Output of a DFT surrogate for known or invented materials (not first-principles results).

Compound & Symmetry & Method & Unscreened free-electron (Drude) plasma energy [eV] \\
\hline
KNaCr4S8 & F-43m & ML-r2SCAN & 1.1 \\
MgRhSn & Pnma & ML-r2SCAN & 4.6 \\
ZrScAlNiPd & P$\bar{6}$2m & ML-r2SCAN+rVV10 & 3.5 \\
La$_2$CoIn & P4/mmm & ML-r2SCAN & 3.7 \\
Mg$_5$WRh$_6$ & Immm & ML-r2SCAN & 4.0 \\
MoCoB2 & Pnma & ML-r2SCAN & 2.8 \\
Hf6ZnMg & P4/mmm & ML-r2SCAN & 3.2 \\
Sc$_4$AlBiPd$_2$Au$_4$ & P4/mmm & ML-r2SCAN+rVV10 & 4.0 \\
Sr$_2$PtZn$_4$Ru$_3$ & P$\bar{4}$m2 & ML-r2SCAN & 3.2 \\
KNaNb8S16 & P6/mmm & ML-r2SCAN & 2.0 \\
Ta$_2$Ru$_5$AlB$_2$ & P4/mbm & ML-r2SCAN & 3.3 \\
Sr2Y10Si4AuN & P4mm & ML-r2SCAN & 1.7 \\
PdFe$_4$O & F$\bar{4}$3m & ML-r2SCAN & 3.3 \\
Cs3Bi2 & C2/c & ML-r2SCAN+rVV10 & 1.0 \\
La$_2$Pd$_5$Pt$_5$ & Pmmm & ML-r2SCAN & 4.3 \\
Sr$_2$Pt$_3$AgSb$_4$ & P$\bar{4}$m2 & ML-r2SCAN & 4.0 \\
WRh4Pt2 & C2/m & ML-r2SCAN & 4.7 \\
La$_2$ThSn$_3$Ru$_2$Rh & P$\bar{6}$2m & ML-r2SCAN & 2.7 \\
MnFeRh$_6$ & P4/mmm & ML-r2SCAN & 5.3 \\
NaCu$_4$Sn$_2$ & I4/mcm & ML-r2SCAN & 5.4 \\
ScGa & P4/mmm & ML-r2SCAN & 4.3 \\
Zr$_3$Cu$_4$Zn$_4$ & C2/m & ML-r2SCAN & 3.6 \\
Nd$_2$Y$_2$Ga$_7$Co$_{10}$Cu & P$\bar{4}$m2 & ML-r2SCAN & 2.4 \\
CaFeH3 & Pm-3m & ML-r2SCAN & 3.6 \\
La4Sc6Al5Ga6Cu3 & F-43m & ML-r2SCAN & 1.6 \\
Mg$_8$V$_2$Ga & C2/m & ML-r2SCAN & 2.8 \\
YCoIn$_2$ & Cmcm & ML-r2SCAN & 3.0 \\
MoFe2Ni & P4/mmm & ML-r2SCAN & 4.6 \\
Sc4BiSbSe2 & P2/m & ML-r2SCAN+rVV10 & 3.7 \\
HfIrSi$_4$ & F$\bar{4}$3m & ML-r2SCAN & 3.8 \\
La2Ni6Si & Immm & ML-r2SCAN & 2.6 \\
Sc$_5$PSe$_4$ & I4/m & ML-r2SCAN & 4.1 \\